## Ag4 Au18 Mn3 Mo1 Nb2 in Fm$\bar{3}$m, cubic
ML-r2SCAN meta-GGA results
modulus of rigidity (G): 31.0 GPa